# Approximate values from a learned model for possibly hypothetical materials

compound	space group	method	estimated electronic band gap [eV]
Y2W2Si2C	C2/m	ML-DFT (r2SCAN)	0.00
BiGe2Sc2	P4/mbm, tetragonal	ML-r2SCAN+rVV10	0.00